These calculated values have been blurred a little, so none is exact

## rock-salt MgO, Na–Li defect pair (Na$_{\mathrm{Mg}}$–Li$_{\mathrm{Mg}}$)
approximate hybrid DFT (HSE06) results
binding energy (E$_{F}$ at the VBM, positive if bound): 0.65 eV